Estimated by a model fitted to DFT

[ML-HSE06] monoclinic HfO2, nearest-neighbour configuration of the Y_Hf substitutional defect and Ag substituting for Hf (remark: shallow levels aren't counted): +1/0 level, VBM-referenced = 0.4 eV
[ML-estimated HSE06] wurtzite AlN, interstitial chromium beside substitutional oxygen on the nitrogen sublattice (remark: shallow levels aren't counted): transition level above valence band (+3/+2) = 1.07 eV